Machine-learning estimates, not calculations

[ML-estimated r2SCAN+rVV10] K (110) bonded to SnO2 (101) (remark: this method failed a lab check: a work of adhesion's change between two substrates): work of separation = 1.76 J/m²
[ML-estimated r2SCAN+rVV10] Ir (111) bonded to NaCl (110) (remark: this method failed a lab check: a work of adhesion's change between two substrates): work of separation = 0.61 J/m²
[ML-estimated r2SCAN+rVV10] Y (0001) bonded to WO2 (100) (remark: this method has passed no lab check, and failed one on pairs that react): work of separation = 2.82 J/m²
[ML-estimated r2SCAN+rVV10] P63/mmc Tb(10-10) on P4/mmm NbRu(101): work of separation = 3.33 J/m²
[ML-estimated r2SCAN+rVV10] Fm-3m NaBr(100) on Fm-3m PbTe(100): work of separation = 0.24 J/m²
[ML-estimated r2SCAN+rVV10] monoclinic Nb6C5 (11-1)/cubic YAg (110) stack: work of separation = 3.47 J/m²
[ML-estimated r2SCAN+rVV10] Mg (0001) bonded to corundum-type Ga2O3 (11−20) (remark: this method failed a lab check: a work of adhesion's change between two substrates): work of separation = 2.32 J/m²
[ML-estimated r2SCAN+rVV10] hexagonal MoN (11-20)/orthorhombic LaInO3 (110) stack (remark: this method failed a lab check: work of separation): work of separation = 2.76 J/m²
[ML-estimated r2SCAN+rVV10] cubic LaRh2 (110)/hexagonal Nb3S4 (10-10) stack: work of separation = 2.31 J/m²
[ML-estimated r2SCAN+rVV10] cubic SmRh (100)/tetragonal Y2Ge2O7 (001) stack (remark: this method failed a lab check: work of separation): work of separation = 2.05 J/m²
[ML-estimated r2SCAN+rVV10] Pm-3m CoGa(110) on P63/mmc LaSeF(10-12) (remark: this method failed a lab check: work of separation): work of separation = 1.15 J/m²
[ML-estimated r2SCAN+rVV10] orthorhombic TiSi (110)/monoclinic Hf2Te (001) stack: work of separation = 1.45 J/m²
[ML-estimated r2SCAN+rVV10] orthorhombic Cu3PSe4 (110)/tetragonal BaAu2O4 (100) stack: work of separation = 1.3 J/m²
[ML-estimated r2SCAN+rVV10] cubic HfN (100)/cubic ZrC (100) stack: work of separation = 4.55 J/m²
[ML-estimated r2SCAN+rVV10] hexagonal Ta2AlC (0001)/trigonal Sc2C (0001) stack: work of separation = 3.9 J/m²
[ML-estimated r2SCAN+rVV10] hexagonal NbAu2 (10-10)/cubic Ca (100) stack: work of separation = 2.88 J/m²
[ML-estimated r2SCAN+rVV10] cubic LiZn (110)/hexagonal InN (11-20) stack (remark: this method failed a lab check: work of separation): work of separation = 1.87 J/m²
[ML-estimated r2SCAN+rVV10] Cmcm TaB(111) on I4/mmm Gd2BiO2(101): work of separation = 2.03 J/m²
[ML-estimated r2SCAN+rVV10] Ce (001) bonded to tetragonal zirconia-type HfO2 (001) (remark: this method failed a lab check: a work of adhesion's change between two substrates): work of separation = 1.99 J/m²
[ML-estimated r2SCAN+rVV10] hexagonal Pt2Ge (10-10)/orthorhombic SrY2O4 (001) stack (remark: this method failed a lab check: work of separation): work of separation = 1.34 J/m²
[ML-estimated r2SCAN+rVV10] tetragonal Hf3Te2 (001)/rhombohedral RbSmS2 (0001) stack (remark: this method failed a lab check: work of separation): work of separation = 0.17 J/m²
[ML-estimated r2SCAN+rVV10] cubic NbN (100)/cubic AuZn (100) stack: work of separation = 2.17 J/m²
[ML-estimated r2SCAN+rVV10] Cmcm Pd3Te2(010) on Pm-3m SrMg(110): work of separation = 2.2 J/m²
[ML-estimated r2SCAN+rVV10] tetragonal Ta2Se (001)/cubic V3Sb (100) stack: work of separation = 1.72 J/m²
[ML-estimated r2SCAN+rVV10] I4/mmm WSi2(001) on P42/mnm SnO2(110) (remark: this method failed a lab check: work of separation): work of separation = 2.93 J/m²
[ML-estimated r2SCAN+rVV10] TaN (11-20) [P-6m2]/tetragonal WSi2 (110) stack: work of separation = 3.62 J/m²
[ML-estimated r2SCAN+rVV10] cubic CuAu3 (110)/hexagonal LiPd (10-10) stack: work of separation = 3.01 J/m²
[ML-estimated r2SCAN+rVV10] rhombohedral BiAlO3 (11-20)/orthorhombic YScO3 (100) stack: work of separation = 2.79 J/m²
[ML-estimated r2SCAN+rVV10] P4/mmm FePt(101) on R-3m Bi(01-12): work of separation = 2.17 J/m²
[ML-estimated r2SCAN+rVV10] R3c BiFeO3(11-20) on I-42d CuBSe2(101): work of separation = 1.16 J/m²
[ML-estimated r2SCAN+rVV10] cubic YPt2 (111)/orthorhombic Na2PtO2 (011) stack (remark: this method failed a lab check: work of separation): work of separation = 1.52 J/m²
[ML-estimated r2SCAN+rVV10] monoclinic ZrTe3 (001)/cubic NbFeSb (100) stack (remark: this method failed a lab check: work of separation): work of separation = 1.59 J/m²